Estimates, from a fitted model

# ML-estimated linear thermal expansion coefficient [10⁻⁶/K]; ML-estimated modulus of elasticity [GPa]; ML-estimated bulk modulus K [GPa]; ML-estimated highest optical phonon frequency [cm⁻¹]; ML-estimated thermal conductivity [W/(m K)]
W4.222N0.95As0.05 = 5.8 345 350 561 18.5
Ni0.12Zn0.88O = 5.8 121 150 592 11.4
GdCl3O6 (P2/c, monoclinic) = 26.7 35.0 30 978 1.94
Fe0.62Mn0.38 = 12.4 196 120 318 15.4
AlZn9N7 = 10.7 176 150 687 6.3
ZrHfInC (P63/mmc, hexagonal) = 7.8 215 140 538 32.8
Sm2Be2SiO7 = 7.9 210 160 1013 3.50
Sr2LaSbO6 = 9.0 151 130 700 2.07
ScAuO3 (P63cm, hexagonal) = 8.1 175 160 681 6.4
DyMgSi2 = 13.3 142 80 373 21.9
Ta2InC = 7.9 252 210 636 30.4
Nb0.9W0.1Te2 = 11.7 69 47 263 2.40
CuMn2CrS4 = 9.8 77 73 379 1.75
Pb0.8Cd0.2Te = 20.7 55 41 62.0 0.88
CdAgP = 17.2 81 79 243 1.64
Sb2PdO4 = 10.4 43.0 40 691 3.39
Hf2BSe = 8.0 221 160 535 21.9
Er0.08Sc0.92Si = 10.8 178 110 395 22.1
CrAsO4 = 7.1 171 90 944 8.7
Ta3Ga2N = 7.9 276 220 563 4.94